Machine-learning estimates, not calculations

ML-r2SCAN+rVV10 predicts that the hexagonal Ti3SiC2(0001)/cubic LaPd3(111) interface has a work of separation (WoS) of 3.86 J/m2.